Approximate values from a learned model for possibly hypothetical materials (not simulated directly).

When Ba3Cr(CN)3 [P63/m] is calculated with ML-r²SCAN shifted to the HSE06 gap, the direct-transition absorption coefficient α(589 nm) is 12.1 per μm.
When CsKLiAgBr4 [P1] is calculated with ML-r²SCAN+rVV10 shifted to the HSE06 gap, the direct-transition absorption coefficient α(589 nm) is 0.0 per μm.
We ran ML-r²SCAN+rVV10 shifted to the HSE06 gap on FrSnAs [P63mc] and found that its direct-transition absorption coefficient α(589 nm) is 17.0 per μm.
We ran ML-r²SCAN+rVV10 shifted to the HSE06 gap on Gd6H4Te4O2Zn [P212121] and found that its direct-transition absorption coefficient α(589 nm) is 6.3 per μm.